junction between In0.9375Al0.0625As and In0.375Al0.1875Ga0.4375Sb (substrate: In0.1875Al0.8125Sb(001)) / ML-HSE06 with spin–orbit coupling (remark: this method failed a lab check) / valence band lineup (In0.9375Al0.0625As measured from In0.375Al0.1875Ga0.4375Sb) -0.4 eV
Hg9Mn4Mg3S16 in Cc, #9 / ML-DFT-HSE06 / estimated electronic band gap 1.5 eV
Ga2AsTe in R-3, #148 / ML-r2SCAN+rVV10 (remark: without LO-TO splitting) / highest optical phonon frequency at Γ 274 cm-1
KNaBeH4 in P63 / ML-DFT-r2SCAN / average electron effective mass 1.0 m_e